the In0.3125Ga0.6875As0.4375P0.5625/Ga0.6875Al0.3125As heterojunction, coherently strained to (001)-oriented In0.875Al0.125As was studied in ML-HSE06 + spin-orbit coupling, where its predicted band gap Eg of In0.3125Ga0.6875As0.4375P0.5625 equals 0.56 eV.
In0.8125Al0.1875As0.625Sb0.375/In0.875Al0.125As0.5Sb0.5 on AlSb(001) was studied in ML-HSE06 + spin-orbit coupling, where its predicted band gap Eg of In0.8125Al0.1875As0.625Sb0.375 equals 0.332 eV.
the Al0.125In0.875P/GaSb0.1875As0.8125 heterojunction, coherently strained to (001)-oriented In0.8125Al0.1875As was studied in ML-HSE06 + spin-orbit coupling, where its predicted band gap Eg of In0.875Al0.125P equals 1.34 eV.
Within ML-HSE06 + spin-orbit coupling, Al0.875Ga0.125As/In0.5Ga0.5As0.625P0.375 on GaAs(110) is found to have a predicted band gap Eg of Al0.875Ga0.125As of 1.96 eV.
AlN/In0.1875Al0.125Ga0.6875N on GaN(0001) was studied in ML-HSE06 + spin-orbit coupling, where its predicted band gap Eg of AlN equals 5.17 eV.
InAs/CdS on InP(001) was studied in ML-HSE06 + spin-orbit coupling, where its predicted band gap Eg of InAs equals 0.340 eV.
the Ge0.90625Si0.09375/Al0.875In0.125As heterojunction, coherently strained to (001)-oriented GaAs was studied in ML-HSE06 + spin-orbit coupling, where its predicted band gap Eg of Si0.09375Ge0.90625 equals 0.79 eV.
Within ML-HSE06 + spin-orbit coupling, the In0.0625Ga0.9375As0.125Sb0.875/Ge0.125Si0.875 heterojunction, coherently strained to (001)-oriented InP is found to have a predicted band gap Eg of In0.0625Ga0.9375As0.125Sb0.875 of 0.547 eV.